Approximate values from a learned model for possibly hypothetical materials (not calculations)

1. Gd2PuO6 in No. 71, Gd monovacancy (VGd): ML-HSE (remark: further charges may be stable) (0/-) defect level above the top of the valence band 0.77 eV